Machine-learning estimates, not calculations

monoclinic HfO2, nearest-neighbor pair of Ca replacing a Hf atom and a Be_Hf substitution by ML-HSE06 → energy released by the reaction Be_Hf(0) + Ca_Hf(0) → Be_Hf–Ca_Hf(0) 1.64 eV
4H-SiC (P63mc), As at a site normally held by Si as a nearest neighbour of Sb occupying one Si site by ML-estimated HSE06 → reaction energy gain for As_Si(+1) + Sb_Si(+1) + 2 e⁻ → As_Si–Sb_Si(0) -0.06 eV
wurtzite GaN, Cd_Ga-La_Ga pair by surrogate HSE06 → neutral-state association energy 0.33 eV
orthorhombic Si2N2O, La on Si's site next to interstitial Cl by ML-HSE06 → charge-conserving binding energy for La_Si(-1) + Cl_i(+1) → La_Si–Cl_i(0) 1.92 eV
α-quartz SiO2, C_Si-Li_i complex by ML-HSE06 → binding energy for C_Si(0) + Li_i(0) → C_Si–Li_i(0) 1.89 eV
wurtzite AlN (P63mc), nearest-neighbour configuration of Sr at a site normally held by Al and Ge substituting for Al by surrogate HSE06 → complex binding energy with E_F at mid-gap 0.62 eV
diamond cubic Si (Fd-3m), complex of F replacing a Si atom and a Fe_i interstitial by ML-HSE06 → pair binding energy for a Fermi level at mid-gap 1.28 eV
β-Ga2O3, single As atom replacing O as a nearest neighbour of a single Si atom replacing Ga by ML-predicted HSE06 → energy released by the reaction As_O(+5) + Si_Ga(+1) + h⁺ → As_O–Si_Ga(+7) -1.57 eV
HfSiO4 (I41/amd), nearest-neighbor pair of a copper interstitial and phosphorus at an oxygen site by estimated HSE06 → neutral complex dissociation energy 4.73 eV
cubic BN, C on B's site next to Nb on B's site by ML-HSE06 → energy gain upon C_B(-1) + Nb_B(0) → C_B–Nb_B(-1) 2.01 eV
fluorite CaF2, Mn on Ca's site next to Ta on Ca's site by ML-estimated HSE06 → Fermi-level-dependent binding energy at the conduction band's bottom 0.1 eV
diamond (C), nickel atom at an interstitial site beside an arsenic atom occupying a carbon site by ML-estimated HSE06 → binding energy (Fermi level at mid-gap) 0.2 eV
rutile TiO2, Li atom at an interstitial site beside Ag at a Ti site by estimated HSE06 → binding energy of the 0 complex 0.3 eV
baddeleyite (ZrO2), F_O-W_Zr pair by estimated HSE06 → fixed-charge binding energy (q = -1) 0.33 eV
bixbyite In2O3, Cd on the In site next to a Mn atom at an interstitial site by estimated HSE06 → stabilization energy of the pair in Cd_In(0) + Mn_i(+3) → Cd_In–Mn_i(+3) 1.89 eV
alpha-Al2O3 (R-3c), Be_i defect paired with Ti substituting for Al at nearest-neighbour distance by estimated HSE06 → reaction energy gain for Ti_Al(0) + Be_i(0) → Ti_Al–Be_i(0) 1.21 eV
Hf0.5Zr0.5O2 in hafnia's polar orthorhombic form, with Hf and Zr in alternate (001) planes, Li atom at an interstitial site beside Zn replacing a Hf atom by estimated HSE06 → binding energy (positive if they attract) (Zn_Hf(-2) + Li_i(+1) → Zn_Hf–Li_i(-1)) 1.12 eV
ceria (CeO2) (Fm-3m), nearest-neighbor pair of Sn at a Ce site and Hf substituting for Ce by ML-HSE06 → binding energy (positive if they attract) (Hf_Ce(0) + Sn_Ce(-1) → Hf_Ce–Sn_Ce(-1)) 0.17 eV
wurtzite ZnO (P63mc), Cl on O's site next to interstitial F by estimated HSE06 → neutral complex dissociation energy 2.69 eV
zinc-blende GaAs, Si on As's site next to interstitial Co by estimated HSE06 → binding energy, neutral complex from neutral partners 1.83 eV
zinc-blende BAs, first-neighbour pair formed by the S-on-As substitution and substitutional Ti on the B site by estimated HSE06 → fixed-charge binding energy (q = +1) 0.71 eV
cubic Y2O3, single H interstitial paired with Ag occupying one Y site at nearest-neighbour distance by ML-estimated HSE06 → binding energy of the complex formed via Ag_Y(-1) + H_i(+1) → Ag_Y–H_i(0) 0.86 eV
hexagonal La2O3, interstitial C atom in the first coordination shell of P occupying one La site by ML-estimated HSE06 → Fermi-level-dependent binding energy at the conduction band's bottom 1.08 eV
crystalline InGaZnO4, with Ga and Zn ordered in rows, extra Fe atom between lattice sites adjacent to Ta at a site normally held by Zn by surrogate HSE06 → binding energy in the neutral charge state 0.25 eV
zinc-blende GaP, nearest-neighbour configuration of a single Na atom replacing Ga and one H atom in an interstitial position by ML-HSE06 → energy gain upon Na_Ga(-2) + H_i(+1) → Na_Ga–H_i(-1) 1.63 eV
quartz-type GeO2, vacancy of O next to interstitial Ge by estimated HSE06 → binding energy for all-neutral constituents 1.67 eV
wurtzite BeO, extra, interstitial hydrogen atom beside silver in place of one beryllium atom by surrogate HSE06 → pair binding energy for a Fermi level at the conduction band's bottom -0.23 eV
α-Ge, interstitial Cu next to interstitial Ge by surrogate HSE06 → charge-conserving binding energy for Cu_i(+1) + Ge_i(+2) → Cu_i–Ge_i(+3) -0.22 eV
zinc-blende ZnS, Al on Zn's site next to Hf on Zn's site by ML-estimated HSE06 → equilibrium binding energy at the conduction band's bottom 0.17 eV